# Neural-network predictions for possibly hypothetical materials

Y4Hg7Pt8S10 (yttrium mercury platinum sulfide) [P42/mcm] | ML-DFT (r2SCAN) | ρ(300 K) 62 uOhm cm
MgNi3BiB (magnesium nickel bismuth boride) [P4/nmm] | ML-DFT (r2SCAN) | ρ(300 K) 24 uOhm cm
Hf2GeSi3 [Pmmn] | ML-DFT (r2SCAN) | ρ(300 K) 18 uOhm cm
LaMg3InNi8Bi3 [Fm-3m] | ML-DFT (r2SCAN) | ρ(300 K) 46 uOhm cm
AlPt2 intermetallic [I4/mmm] | ML-DFT-PBEsol | ρ(300 K) 6 uOhm cm
CaRh2B2C [I4/mmm] | ML-DFT (r2SCAN) | ρ(300 K) 15 uOhm cm
CaLaPd2Ga2 [P-3m1] | ML-DFT-PBEsol | ρ(300 K) 38 uOhm cm
Sc12Ga5Co2Cu5 intermetallic [P3m1] | ML-DFT (r2SCAN) | ρ(300 K) 129 uOhm cm
Sr2Ti3CoGe4 (strontium titanium cobalt germanide) [I4/mmm] | ML-DFT (r2SCAN) | ρ(300 K) 79 uOhm cm
CaAg [Pnma] | ML-DFT (r2SCAN) | ρ(300 K) 12 uOhm cm
LaY4Ti3Pd5 [Cmmm] | ML-DFT-PBEsol | ρ(300 K) 88 uOhm cm
Ba2Y2Mn3Ge8Mo3 [I4/mmm] | ML-DFT (r2SCAN) | ρ(300 K) 121 uOhm cm
Ta4V2Zn3SbN2 [R3m] | ML-DFT (r2SCAN) | ρ(300 K) 79 uOhm cm
SrCu2Ga intermetallic [Fm-3m] | ML-DFT (r2SCAN) | ρ(300 K) 38 uOhm cm
Sr2CrO4 (strontium chromium oxide) [I4/mmm] | ML-DFT-PBEsol | ρ(300 K) 65 uOhm cm
SrFe2Ge2 [I4/mmm] | ML-DFT (r2SCAN) | ρ(300 K) 65 uOhm cm
IrZn [Pm-3m] | ML-DFT (r2SCAN) | ρ(300 K) 6 uOhm cm
Sc2Zr2SbAs [I4mm] | ML-PBEsol + spin-orbit coupling | ρ(300 K) 44 uOhm cm
YBeFe2Si3Ge [P3m1] | ML-DFT-PBEsol | ρ(300 K) 33 uOhm cm
MoC2 [R-3m] | ML-DFT (r2SCAN) | ρ(300 K) 14 uOhm cm
Tm4Ti6GaIr9 intermetallic [R-3m] | ML-DFT (r2SCAN) | ρ(300 K) 51 uOhm cm
SrZnGe (strontium zinc germanide) [P63/mmc] | ML-DFT (r2SCAN) | ρ(300 K) 72 uOhm cm
CrRh2Se4 [C2/m] | ML-DFT-PBEsol | ρ(300 K) 137 uOhm cm
Hf6NiGaSb (hafnium nickel gallium antimonide) [P-6] | ML-DFT-PBEsol | ρ(300 K) 56 uOhm cm
Ta4MoRh intermetallic [P4/mmm] | ML-DFT (r2SCAN) | ρ(300 K) 15 uOhm cm
Ba9MnGa3FeAu3 [P1] | ML-DFT (r2SCAN) | ρ(300 K) 202 uOhm cm
Ta4Ni2Pt3 intermetallic [R-3m] | ML-DFT (r2SCAN) | ρ(300 K) 65 uOhm cm
Ta4Se9 (tantalum selenide) [I-43m] | ML-DFT (r2SCAN) | ρ(300 K) 276 uOhm cm
Te3S4 [P-3m1] | ML-DFT-PBEsol | ρ(300 K) 78 uOhm cm
Sc2Zn2IrAu intermetallic [P1] | ML-DFT (r2SCAN) | ρ(300 K) 40 uOhm cm
Pd2TiSr intermetallic [Fm-3m] | ML-DFT (r2SCAN) | ρ(300 K) 49 uOhm cm
Cu2MoO3 (copper molybdenum oxide) [P1] | ML-DFT (r2SCAN) | ρ(300 K) 40 uOhm cm